| Compound | Symmetry | Case | Theory | Surface energy [J/m²] |
|---|---|---|---|---|
| ZrWIn | Imma | (001) surface | ML-DFT (PBEsol) | 1.76 |